Output of a DFT surrogate (not first-principles results).

According to ML-r2SCAN meta-GGA, LaTa5Al2O17 [Pnc2] has a static dielectric constant κ of 39.5.
At the ML-r2SCAN meta-GGA level, Ti3Nb2B6 [Amm2] shows a bulk modulus K of 248 GPa.
At the ML-r²SCAN+rVV10 level, MAX-phase Ti2AlN (0001) on top of rhombohedral gallium oxide (10-11) (remark: this method failed a lab check) shows a work of separation per unit area of 3.98 J/m^2.
At the ML-r²SCAN+rVV10 with HSE06 band edges level, orthorhombic zirconium digermanide (010)/tetragonal lead chlorofluoride (001) (remark: this method failed a lab check) shows an n-type Schottky barrier of 0.49 eV.
At the ML-r²SCAN+rVV10 level, Li2LaAcS4 [P2/m] shows a hole effective mass mp* of 1.33 m₀.
According to ML-r²SCAN with HSE06 band edges, a missing O atom in Sc2HfO5 [Pnma] (in the growth limit that most favours this defect) (remark: further charges may be stable) has a defect formation energy at mid-gap of -1.84 eV.
At the ML-r2SCAN meta-GGA level, MgGa2SiP4(1 0 1) [I-42m] (from the bulk band edges) shows a valence band maximum below the vacuum level of 5.29 eV.
At the ML-RPBE level, the (101) surface of HoPdSn [Pnma] shows a DFT-RPBE adsorption energy E_ads of H of -0.37 eV.
At the ML-r2SCAN meta-GGA level, Ru2MnGa(1 0 1) [I4/mmm] shows a vacuum work function of 4.38 eV.
According to ML-r²SCAN with HSE06 band edges, a Sr atom occupying an Ag lattice site in Ag2MgGeO4 [I-4] (remark: further charges may be stable) has a (+1/0) defect level above the top of the valence band of 1.92 eV.
At the ML-r2SCAN meta-GGA level, Al3In7Ge6S4 [Im-3m] shows a predicted electronic band gap of 0.35 eV.
At the ML-r2SCAN meta-GGA level, Nd2HgO4 [C2/m] (300 K) shows a kL (no isotope scattering) of 5.6 W m-1 K-1.
At the ML-r2SCAN meta-GGA level, melt-quenched amorphous Si0.74Ge0.26O0.8N0.8 (remark: a learned potential made the glass) shows an εs of 6.95.
According to ML-r2SCAN meta-GGA, La14ScZr [P4/mmm] has a Drude plasma frequency of 2.81 eV.
According to ML-HSE06 hybrid DFT, CsNbO2 [R3m] has a high-frequency dielectric constant ε∞ of 7.91.
According to ML-r²SCAN with HSE06's shift, amorphous Si57Al43 oxynitride with 33% N (remark: a learned potential made the glass; this method failed a lab check) has a predicted Tauc gap of 5.41 eV.
According to ML-r²SCAN+rVV10, Fe3ScTiV3Ni5Ge5 [Cm] has a predicted electronic band gap of 0.14 eV.
At the ML-r2SCAN meta-GGA level, KSrAg2S4(0 0 1) [I4mm] shows a specific surface energy of 0.32 J/m^2.
At the ML-r2SCAN meta-GGA level, P as a dilute alloying solute in Sr (strontium) [P63/mmc] shows an enthalpy of solution from the pure element of -1.83 eV.
At the ML-r2SCAN meta-GGA level, Ca3Al6Bi2S15 [I41/amd] (remark: without LO-TO splitting) shows a highest Γ-point phonon frequency of 531 1/cm.
At the ML-HSE06 + SOC level, the junction between Cd0.0625Mg0.9375Se0.75Te0.25 and cadmium selenide (substrate: Zn0.25Cd0.75Se(001)) (remark: this method failed a lab check) shows a conduction band lineup (second layer measured from the first layer) of -1.22 eV.
At the ML-r²SCAN+rVV10 level, a neutral missing S atom in Cd4ZnS5 [R3m] (sulfur-rich environment) shows an energy of formation of 2.59 eV.
At the ML-r²SCAN+rVV10 level, amorphous K59N26Si15 at 2.272 g/cm³ (remark: a learned potential made the glass) shows an energy of formation of -0.47 eV per atom.
At the ML model of a dielectric-dependent hybrid + SOC level, the junction between Pb0.5Ca0.5SnO3 and silver tantalate (substrate: SrTiO3(001)) (remark: this method failed a lab check) shows a conduction band lineup (second layer measured from the first layer) of -0.56 eV.
At the ML model of the study of adsorption in HSE06 (starting from r²SCAN's structures) level, the (10-12) surface of HfZr2As3 [P-3m1] shows a C adsorption energy (HSE06) of 3.24 eV.
At the ML-HSE06 hybrid DFT level, a Mg atom occupying an Al lattice site in Al4C3 (tetraaluminium tricarbide) [R-3m] (remark: further charges may be stable) shows a (0/-1) defect level above the top of the valence band of 0.03 eV.
At the ML-HSE06 hybrid DFT level, KBaPaO4(1 1 0) [I4mm] (from the bulk band edges) shows a valence band maximum below the vacuum level of 5.75 eV.
At the ML-r2SCAN meta-GGA level, LaIrAs2 [P21/m] shows a Drude plasma frequency of 2.72 eV.
According to ML-HSE06 hybrid DFT, Pt4GeCu3 [Pm] has a predicted electronic band gap of 0.00 eV.
According to ML-r2SCAN meta-GGA, the (0 1 1) facet of K2(BrO2)(BrO3) [Pmn21] has a specific surface energy of 0.20 J/m^2.
According to ML-r²SCAN+U, NdCu3Co4O12 [Im-3] (300 K) has a kL (no isotope scattering) of 27.7 W m-1 K-1.
At the ML-r2SCAN meta-GGA level, CoRh2 [F-43m] shows an orientation-averaged linear expansion coefficient α(300 K) of 10.1 ppm/K.